Approximate values from a learned model for real and hypothetical materials (not calculations).

[ML-r2SCAN] Mo3VAl2Ir2 in P3m1: elastic modulus c11 = 423 GPa
[ML-r²SCAN+rVV10] C7H5ClN2O2 in P-1: elastic modulus c11 = 22 GPa
[ML-r2SCAN] CaLaMgGaCu6Ag6 in C2/c: elastic modulus c11 = 130 GPa
[ML-r²SCAN+rVV10 and r²SCAN] Ga4Sb3N in I-42m: elastic modulus c11 = 104 GPa
[ML-r²SCAN+rVV10] LiTmTe2 in R-3m: elastic modulus c11 = 79 GPa
[ML-r2SCAN] Mg2Zr2NiPdPt2 in Cmcm: elastic modulus c11 = 197 GPa
[ML-r2SCAN] CaAgAu4Pd2 in R-3m: elastic modulus c11 = 172 GPa
[ML-r2SCAN] Sr2Ca10Ga3Pd2 in P-1: elastic modulus c11 = 44 GPa
[ML-r2SCAN] ZnGa3Hg3Pd in P-1: elastic modulus c11 = 82 GPa
[ML-r2SCAN] EuCoAl3 in I4mm: elastic modulus c11 = 130 GPa
[ML-r2SCAN] Pt4Sb in I4/m: elastic modulus c11 = 268 GPa
[ML-r²SCAN+U] GdFeVO5 in P-1: elastic modulus c11 = 177 GPa
[ML-r2SCAN] La5Sc5ZnIn4Ru5 in Imm2: elastic modulus c11 = 120 GPa
[ML-r2SCAN] Cu2SnIn in Fm-3m: elastic modulus c11 = 110 GPa
[ML-r2SCAN] Y2RuCu3V4 in P-4m2: elastic modulus c11 = 166 GPa
[ML-r2SCAN] Pd5GaSe in P4/mmm: elastic modulus c11 = 188 GPa
[ML-r²SCAN+U] TiRuO4 in Cc: elastic modulus c11 = 373 GPa
[ML-r2SCAN] Gd3InO6 in P-1: elastic modulus c11 = 230 GPa
[ML-r2SCAN] Sc4GaBiN in Cmcm: elastic modulus c11 = 173 GPa
[ML-r2SCAN] Mg16Al2Pd3Au3 in Immm: elastic modulus c11 = 100 GPa
[ML-r2SCAN] Ni7ZnAs2 in I4/mmm: elastic modulus c11 = 245 GPa
[ML-r2SCAN] MnInCrS4 in Imma: elastic modulus c11 = 130 GPa
[ML-r2SCAN] MoGaGe in P-6m2: elastic modulus c11 = 299 GPa
[ML-r²SCAN+rVV10] TiCr7Co4Au24 in P-6m2: elastic modulus c11 = 210 GPa
[ML-r2SCAN] HfAu3Ca in C2/c: elastic modulus c11 = 144 GPa
[ML-r2SCAN] Ca18Zr10Sc5Al3 in Amm2: elastic modulus c11 = 69 GPa
[ML-r2SCAN] CoInHfS3 in P21/m: elastic modulus c11 = 57 GPa
[ML-r2SCAN] Y3Sc5MnGa4Cu in I4mm: elastic modulus c11 = 117 GPa
[ML-r2SCAN] Rh5SnSi2 in I4/mcm: elastic modulus c11 = 317 GPa
[ML-r2SCAN] Ca2La3Nb3O14 in P1: elastic modulus c11 = 235 GPa
[ML-r2SCAN] U3Co2Si7 in P-3m1: elastic modulus c11 = 238 GPa
[ML-r2SCAN] Sc3PdPt2 in P-3m1: elastic modulus c11 = 200 GPa